a P-6m2 WN (10-10) contact to Fm-3m RbBr (100) was studied in ML-r²SCAN+rVV10 with HSE06 band edges (remark: this method failed a lab check), where its φ_Bn equals 3.58 eV.
A cobalt-for-phosphorus substitution (CoP) in ordered Ga0.5Al0.5P (R3m) was studied in ML-r²SCAN with HSE06 band edges (remark: further charges may be stable), where its acceptor ionization energy (0/1−) equals 0.89 eV.